orthorhombic PrRu₂GeN (Cmcm)
functional: ML-HSE06
remark: 4f levels left out
estimated electronic band gap: 0.00 eV

BNbSeO$_{5}$(SeO$_{3}$) (Pca2$_{1}$)
functional: ML-HSE06
estimated electronic band gap: 4.19 eV

IrFe31O32 (I4mm)
functional: ML-HSE06
estimated electronic band gap: 1.55 eV

CaNi$_{3}$Hf$_{4}$O$_{12}$ (calcium nickel hafnium oxide) (P4/mmm)
functional: ML-HSE06
estimated electronic band gap: 3.76 eV

BaErCuSe3 (Cmcm)
functional: ML-HSE06
remark: 4f levels left out
estimated electronic band gap: 1.78 eV

Rb$_{4}$SrF$_{6}$ (rubidium strontium fluoride) (P2/m)
functional: ML-HSE06
estimated electronic band gap: 7.71 eV

Sr$_{3}$WO$_{6}$ (strontium tungsten oxide) (R$\bar{3}$)
functional: ML-GW (G₀W₀@r2SCAN)
estimated electronic band gap: 5.35 eV

Cs9Rb6In3Re2O19 (C2/m)
functional: ML-DD-r2SCANH with spin-orbit coupling
estimated electronic band gap: 4.41 eV

Mg$_{14}$ZnPdO$_{16}$ (magnesium zinc palladium oxide) (P4/mmm)
functional: ML-HSE06
estimated electronic band gap: 2.57 eV

AgNpO$_{2}$(SO$_{3}$) (P2$_{1}$)
functional: ML-HSE06
estimated electronic band gap: 3.68 eV

Li$_{8}$SrPb$_{3}$Ge$_{4}$S$_{16}$ (I$\bar{4}$m2)
functional: ML-HSE06 with spin-orbit coupling
estimated electronic band gap: 2.75 eV

Rb$_{3}$GeSbH$_{2}$ (Pnma)
functional: ML-HSE06
estimated electronic band gap: 1.86 eV

CdSb2Se4 (C2/m)
functional: ML-HSE06
estimated electronic band gap: 1.12 eV

ordered La$_{3}$GeSe$_{1.5}$S$_{0.5}$ (C2/m)
functional: ML-HSE06
estimated electronic band gap: 0.00 eV

Zr$_{6}$NS$_{8}$O$_{33}$F$_{9}$ (P1)
functional: ML-HSE06
estimated electronic band gap: 3.26 eV

YSbAl2O6 (I4/mmm)
functional: ML-HSE06
estimated electronic band gap: 3.54 eV

Hf$_{2}$Sn$_{2}$C (hafnium tin carbide) (P$\bar{3}$m1)
functional: ML-HSE06
estimated electronic band gap: 0.00 eV

K$_{3}$PuGe$_{2}$O$_{7}$ (Cmcm)
functional: ML-HSE06
estimated electronic band gap: 2.48 eV

Mg5AuTe4 (P-1)
functional: ML-HSE06
estimated electronic band gap: 0.32 eV

P$_{2}$NSe$_{2}$ (C2/m)
functional: ML-HSE06
estimated electronic band gap: 0.80 eV

Ti$_{7}$Ge$_{16}$O$_{45}$(IrO$_{3}$) (P1)
functional: ML-HSE06
estimated electronic band gap: 2.40 eV

K$_{2}$Mo$_{2}$TaTe$_{4}$ (potassium molybdenum tantalum telluride) (C222)
functional: ML-G0W0 with spin-orbit coupling
estimated electronic band gap: 0.58 eV

C$_{6}$F$_{8}$I$_{2}$Cl$_{4}$N$_{4}$Pd (C2/c)
functional: ML-HSE06
estimated electronic band gap: 2.96 eV

Na$_{2}$CaGeO$_{4}$ (Pc)
functional: an ML model of an optimally tuned hybrid with spin-orbit coupling
estimated electronic band gap: 6.93 eV